Machine-learning estimates, not calculations

At the ML-estimated r2SCAN+rVV10 level, a Re(0001) coating on Al-terminated 312 MAX-type Ti3AlC2(0001) (remark: this method has passed no lab check, and failed one on pairs that react) shows an ideal work of separation of 4.16 J/m².
According to ML-estimated r2SCAN+rVV10, Pm-3m LaPd3(111) on P-3m1 CaMg2N2(0001) (remark: this method failed a lab check: work of separation) has an ideal work of separation of 1.49 J/m².
According to ML-estimated r2SCAN+rVV10, Pt(110) [Fm-3m] deposited on NbSi2(0001) [P6222] has an ideal work of separation of 4.83 J/m².
According to ML-estimated r2SCAN+rVV10, Fd-3m LaMg2(100) on Fd-3m Ti2C(110) has an ideal work of separation of 2.74 J/m².
At the ML-estimated r2SCAN+rVV10 level, Y(0001) on TiB(210) (FeB structure) (remark: this method has passed no lab check, and failed one on pairs that react) shows an ideal work of separation of 3.1 J/m².
At the ML-estimated r2SCAN+rVV10 level, BaWO4(101) [I41/a] deposited on Bi2O2Te(112) [I4/mmm] shows an ideal work of separation of 0.63 J/m².
According to ML-estimated r2SCAN+rVV10, Pm-3n V3Si(110) on I-43d Cu15Si4(110) has an ideal work of separation of 4.69 J/m².
At the ML-estimated r2SCAN+rVV10 level, F-43m Li2AgSb(100) on P212121 Rb2S5(001) shows an ideal work of separation of 0.83 J/m².
According to ML-estimated r2SCAN+rVV10, Ti2C(100) [Fd-3m] deposited on Ba3TiS5(001) [I4/mcm] (remark: this method failed a lab check: work of separation) has an ideal work of separation of 1.42 J/m².
According to ML-estimated r2SCAN+rVV10, Re(0001) on CaZrO3(001) (orthorhombic perovskite structure) (remark: this method failed a lab check: a work of adhesion's change between two substrates) has an ideal work of separation of 1.61 J/m².
According to ML-estimated r2SCAN+rVV10, Rh(111) on RuB2(110) (ruthenium diboride structure) (remark: this method has passed no lab check, and failed one on pairs that react) has an ideal work of separation of 4.53 J/m².
At the ML-estimated r2SCAN+rVV10 level, Zr3Te(100) [I-4] deposited on ZrSiS(001) [P4/nmm] shows an ideal work of separation of 1.76 J/m².
At the ML-estimated r2SCAN+rVV10 level, MoO2(100) [P21/c] deposited on MgMoN2(0001) [P63/mmc] (remark: this method failed a lab check: work of separation) shows an ideal work of separation of 2.61 J/m².
At the ML-estimated r2SCAN+rVV10 level, KNdTe2(10-14) [R-3m] deposited on GaSe(0001) [P63/mmc] shows an ideal work of separation of 0.26 J/m².
According to ML-estimated r2SCAN+rVV10, Fm-3m Rh(111) on P63/mmc Nb2GaC(0001) has an ideal work of separation of 6.04 J/m².
At the ML-estimated r2SCAN+rVV10 level, LaCu2(0001) [P6/mmm] deposited on VTc(111) [Pm-3m] shows an ideal work of separation of 4.42 J/m².
According to ML-estimated r2SCAN+rVV10, ZrSi2(010) [Cmcm] deposited on HfC(100) [Fm-3m] has an ideal work of separation of 2.49 J/m².
According to ML-estimated r2SCAN+rVV10, SrHg(110) [Pm-3m] deposited on HfB2(10-11) [P6/mmm] has an ideal work of separation of 1.92 J/m².
According to ML-estimated r2SCAN+rVV10, P4/mmm FePt(001) on Pm-3n Mo3Ga(110) has an ideal work of separation of 5.61 J/m².
At the ML-estimated r2SCAN+rVV10 level, Fm-3m Ir(111) on R-3m LiPb(11-20) shows an ideal work of separation of 2.72 J/m².
At the ML-estimated r2SCAN+rVV10 level, Ag(001) on Nb-ended Nb2AlC(0001) (211 MAX structure) (remark: this method has passed no lab check, and failed one on pairs that react) shows an ideal work of separation of 3.28 J/m².
According to ML-estimated r2SCAN+rVV10, Pm-3m ThRh3(100) on Fm-3m ScSe(100) has an ideal work of separation of 3.02 J/m².
At the ML-estimated r2SCAN+rVV10 level, GeS(100) [Pnma] deposited on Ca2SnO4(101) [Pbam] shows an ideal work of separation of 0.56 J/m².
At the ML-estimated r2SCAN+rVV10 level, Nb3Al2C(100) [P4132] deposited on OsAl2(001) [I4/mmm] (remark: this method failed a lab check: work of separation) shows an ideal work of separation of 3.73 J/m².